Estimates, from a fitted model

For comparison, Cs6Cd9I25Cl3 has an ML-estimated fundamental gap of 2.31 electronvolts. For comparison, FCl has an ML-estimated melting point of 182 kelvins. For comparison, Si3Ti0.68Sc0.32 (I4/mmm) has an ML-estimated Debye temperature θ_D of 830 K. For comparison, Mg2SeN3 has an ML-estimated fundamental gap of 2.52 electronvolts. For comparison, H2CrO4 has an ML-estimated static dielectric constant of 6.3. For comparison, Te2MoO8 has an ML-estimated thermal conductivity of 2.21 W/(m K). For comparison, Ba6Sr7H26 has an ML-estimated bulk modulus of 47.6 GPa. For comparison, Tb2CoAl4Si2 (I4/mmm) has an ML-estimated c-axis lattice constant of 29.9 Å. For comparison, ZrGaRh has an ML-estimated longitudinal sound velocity of 5.5 km/s. For comparison, BaPbN2 has an ML-estimated thermal conductivity of 56 W/(m K). For comparison, Ni4Sn4.4Sb7.6 has an ML-estimated longitudinal sound velocity of 4.03 km/s. For comparison, Si3Cu3B2O12 has an ML-estimated refraction index of 1.8.